Estimated by a model fitted to DFT

Within ML-predicted r²SCAN+rVV10, Ta3B2(100) [P4/mbm]/InGaZnO4(11-20) [R3m] (remark: this method failed a lab check: work of separation) is found to have a work of separation of 3.08 J/m².

AlTi4N3(0001) [P6_3/mmc]/SrSn(001) [Cmcm] was studied in ML-predicted r²SCAN+rVV10, where its work of separation equals 2.06 J/m².

Within ML-predicted r²SCAN+rVV10, IrSi(010) [Pnma]/Ru2B3(10-10) [P6_3/mmc] is found to have a work of separation of 3.81 J/m².

NbAs2(20-1) [C2/m]/ScSe(100) [Fm-3m] was studied in ML-predicted r²SCAN+rVV10, where its work of separation equals 1.76 J/m².

Nb2Se3(10-1) [P2_1/m]/Ti2C(110) [Fd-3m] was studied in ML-predicted r²SCAN+rVV10, where its work of separation equals 2.41 J/m².

GaSb(111)A [F-43m]/WS2(0001) [P6_3/mmc] was studied in ML-predicted r²SCAN+rVV10, where its work of separation equals 0.3 J/m².

Pca21 CoAsS(010) on Pnma Ba3GeO(010) was studied in ML-predicted r²SCAN+rVV10, where its work of separation equals 1.2 J/m².

Within ML-predicted r²SCAN+rVV10, PdHg(101) [P4/mmm]/TaS3(10-1) [P2_1/m] is found to have a work of separation of 0.63 J/m².